Estimates for ideal, clean interfaces

| Crystal | Functional | Remark | Interfacial work of separation [J m-2] |
|---|---|---|---|
| I4/mmm Gd2BiO2(103) on I4/mcm Zr2Si(101) | ML-estimated r2SCAN+rVV10 | - | 2.16 |
| film of fcc Rh(100) on orthorhombic ZrGe<sub>2</sub>(001) | ML-estimated r2SCAN+rVV10 | - | 4.31 |
| film of orthorhombic VB(010) on cubic C(111) | ML-estimated r2SCAN+rVV10 | this method failed a lab check: work of separation | 6.26 |
| film of trigonal SiTe<sub>2</sub>(10-10) on tetragonal NbAs(103) | ML-estimated r2SCAN+rVV10 | - | 0.82 |